Machine-learning estimates for real and hypothetical materials (not simulated directly).

Zr4ZnC2Sb (P-6m2, No. 187)
functional: ML-r²SCAN
plasmonic quality −ε1/ε2 at 633 nm: 0.25

ZrNbMoS5 (Cmcm)
functional: ML-r2SCAN+rVV10
formation energy with spin-orbit coupling: -1.34 eV/atom